ML-r2SCAN on a learned potential's paths predicts that S migration by the interstitial mechanism in YScS3 (space group Cmcm) (path: the easiest) has a migration barrier of 0.46 eV.

ML-HSE06 on a learned potential's paths gives Ba_i diffusion in SnSr3BaSeS4 (space group P1, no. 1) (ion charge: 1, path: the easiest) a migration barrier of 0.67 eV.

ML-r2SCAN on a learned potential's paths gives Zn_i diffusion in zinc silicon diphosphide (space group I-42d, no. 122) (ion charge: 2, path: the easiest) a migration barrier of 0.33 eV.

ML-r2SCAN on a learned potential's paths gives V_Li migration in Li3Pr2B3O9 (space group P2_1/c, no. 14) (ion charge: 2, path: the easiest) a migration barrier of 0.79 eV.

ML-r2SCAN on a learned potential's paths gives V_Mo migration in InMo2C (space group P6_3/mmc, no. 194) (path: the easiest) a migration barrier of 2.89 eV.

ML-HSE06 on a learned potential's paths predicts that Mg_i diffusion in magnesium orthogermanate (space group P4_122, no. 91) (ion charge: 2, path: the easiest) has a migration barrier of 0.34 eV.

ML-r2SCAN+rVV10 on a learned potential's paths gives V_Cd migration in ordered CdTe0.75Se0.25 (space group P-43m, no. 215) (ion charge: 2, path: the easiest) a migration barrier of 0.87 eV.

ML-r2SCAN on a learned potential's paths gives V_O migration in Sr2Mg2O7B2 (space group F-43m, no. 216) (ion charge: -2, path: the easiest) a migration barrier of 0.65 eV.

ML-r2SCAN on a learned potential's paths gives Cu_i diffusion in YCu3 (space group I4/mmm, no. 139) (path: the easiest) a migration barrier of 0.05 eV.

ML-HSE06 on a learned potential's paths gives V_Mg migration in Ga2Mg2O5 (space group Cmc2_1, no. 36) (ion charge: 2, path: the easiest) a migration barrier of 1.23 eV.

ML-HSE06 on a learned potential's paths predicts that V_Se migration in Bi3Se2S3 (space group I4/mmm, no. 139) (ion charge: -2, path: the easiest) has a migration barrier of 0.63 eV.

ML-HSE06 on a learned potential's paths predicts that V_Cu migration in Al8Cu4Ag3CsTe16 (space group I-4, no. 82) (ion charge: 2, path: the easiest) has a migration barrier of 0.86 eV.